# Machine-learning estimates for materials that may not exist (not first-principles results)

compound, space group, functional, static dielectric constant κ
Ba8Zn7NiTe8O8, "P6_3mc, #186", ML-r2SCAN, 14.2
NH4Ra(NH3)O(AsO4), "P2_1, #4", ML-r2SCAN+U+rVV10 and HSE06, 7.2
AlO(ONa), "Pnma, #62", ML-r2SCAN, 8.4
Cs5CuP2, "P6_3/mmc, #194", ML-r2SCAN and r2SCAN+rVV10, 12.9
Sn2VF6, "C2/c, #15", ML-r2SCAN+U and HSE06, 12.8
MgMnHf2O6, "R3, #146", ML-r2SCAN+U and HSE06, 15.2
Ba2CdBiSb, "P-1, #2", ML-r2SCAN+rVV10, 20.3
Mg2CON2, C2/c, ML-r2SCAN, 8.3
NaSr6Li2Fe6N9, "Amm2, #38", ML-r2SCAN and HSE06, 14.4
Li3Fe5O8, P21/m, ML-r2SCAN+U and HSE06, 23.6
MgSc4Al6O16, "C2/m, #12", "ML-r2SCAN, with HSE06's ε∞", 10.4
LiCaFeF6, P-31c, ML-r2SCAN, 7.5
La3Th3PaO13, "R-3m, #166", ML-r2SCAN, 21.7
Li9Ga2BN6, Amm2, ML-r2SCAN, 11.4
Si6O9N2, "R-3c, #167", ML-PBE0, 4.37
SiGa4O8, C2/m, ML-r2SCAN+U and HSE06, 10.7